Machine-learning estimates, not calculations

| compound | theory | remark | work of separation [J/m²] |
|---|---|---|---|
| cubic LiBr(110) deposited on cubic Y$_2$O$_3$(110) | surrogate r²SCAN+rVV10 | - | 1.14 |
| Ce(111)–Y-terminated YB$_2$(0001) (aluminium diboride structure) interface | surrogate r²SCAN+rVV10 | this method has passed no lab check, and failed one on pairs that react | 1.79 |
| Pm-3m Ca3SnO(110) on I222 Ag2BaSnS4(001) | surrogate r²SCAN+rVV10 | - | 1.1 |
| tetragonal TiAl(001) deposited on orthorhombic Sr$_2$Nb$_2$O$_7$(010) | surrogate r²SCAN+rVV10 | this method failed a lab check: work of separation | 2.47 |
| cubic LiAlGe(110) deposited on cubic MgSc$_2$S$_4$(110) | surrogate r²SCAN+rVV10 | - | 0.88 |
| rhombohedral NaLuS$_2$(0001) deposited on cubic CaF$_2$(111) | surrogate r²SCAN+rVV10 | - | 0.38 |
| cubic CoGa(111) deposited on cubic Ca(111) | surrogate r²SCAN+rVV10 | - | 3.1 |
| Fm-3m HfO2(110) on Immm CsS(010) | surrogate r²SCAN+rVV10 | - | 0.59 |
| cubic YAg(100) deposited on hexagonal Zr(10-10) | surrogate r²SCAN+rVV10 | - | 2.65 |
| orthorhombic Zr$_3$AlN(001) deposited on orthorhombic YGe(111) | surrogate r²SCAN+rVV10 | - | 2.36 |
| W(111) [Im-3m] deposited on cubic TbHg(111) | surrogate r²SCAN+rVV10 | - | 3.55 |
| cubic Au(110) deposited on orthorhombic LaScO$_3$(001) | surrogate r²SCAN+rVV10 | this method failed a lab check: work of separation | 1.15 |
| tetragonal TiGa$_3$(101) deposited on tetragonal AgAlTe$_2$(110) | surrogate r²SCAN+rVV10 | this method failed a lab check: work of separation | 1.27 |
| Fd-3m YNi2(110) on P-3m1 Ba5Nb4O15(0001) | surrogate r²SCAN+rVV10 | this method failed a lab check: work of separation | 1.46 |
| cubic CdF$_2$(111) deposited on cubic Si(100) | surrogate r²SCAN+rVV10 | - | 1.31 |
| orthorhombic FeAl$_3$Si$_2$(100) deposited on orthorhombic FeSe$_2$(001) | surrogate r²SCAN+rVV10 | this method failed a lab check: work of separation | 1.91 |